Estimates, from a fitted model

For each compound: ML-estimated average volume per atom [Å³]; ML-estimated enthalpy of formation [eV/atom]
USnS: 23.0, -1.2
Cs2UCu3S5: 24.4, -1.2
U2W21O6: 14.71, -0.48
UB2Ru: 12.07, -0.58
BaU4P2O16: 15.11, -3.3
LiNpCO5: 12.97, -2.5
Am0.99Y0.01: 29.5, -0.07
Na2ThNb2O8: 13.32, -3.0
GeMn2U: 16.47, -0.35
Sr2Na2US4O2: 21.6, -2.3
UTaB3: 11.64, -0.70
Cs2LiUF6: 17.89, -3.5
NpRuWO7: 13.67, -2.3
Sr2ThCu2O5: 16.26, -2.6
Sr2MgUO6: 13.73, -3.4
ThAs2O9: 16.33, -1.8